# Neural-network predictions for known or invented materials (not calculations)

FeSn2F11 in Ibam, orthorhombic
functional: ML-r2SCAN+U
vib. free energy (200 K): 39.8 meV per atom

PMo5Se8 in F-43m, cubic
functional: ML-r2SCAN meta-GGA
vib. free energy (200 K): 16.5 meV per atom

Sr6LiIn2AgTe5Se5 in Cm, monoclinic
functional: ML-r2SCAN+rVV10
vib. free energy (200 K): -16.6 meV per atom

Tl3AlBr6 in P-4, tetragonal
functional: ML-r2SCAN+rVV10
vib. free energy (200 K): -34.7 meV per atom